cubic InGa₇As₈ (No. 216) was studied in ML-r2SCAN, where its static dielectric constant equals 14.4.
triclinic BaSrCa₂Fe₂O₄ (No. 2) was studied in ML-r2SCAN (remark: without LO-TO splitting), where its highest zone-center phonon frequency equals 572 cm⁻¹.
Within ML-r2SCAN+rVV10, glassy Zr₁₄.₉Ta₉.₆Al₈.₆O₆₆.₈ (remark: a learned potential made the glass) is found to have a Young's modulus of 126 GPa.
Within ML-r2SCAN+rVV10, tetragonal Al₄Sb₃As (No. 121) (at 300 kelvin) is found to have an isotopically pure lattice thermal conductivity of 43 W/(m K).
Within ML-r2SCAN+rVV10, the aluminum–gallium anti-site defect pair in tetragonal CdGaAlS₄ (No. 82) (charge: 0) is found to have an energy to exchange two nearby atoms of 0.06 eV.
Within ML-r2SCAN+rVV10, the neutral point defect V(Se) in monoclinic Y₆SnAs₂Se₃ (No. 12) (Se-rich conditions) is found to have a formation energy of 4.88 eV.
Within ML-r2SCAN+rVV10 with HSE06 band edges, Rh(111) on CaF2(111) (fluorite structure) is found to have an electron barrier of 4.21 eV.
SnAl2S4 (P21/c) was studied in ML-HSE06, where its predicted band gap equals 3.06 eV.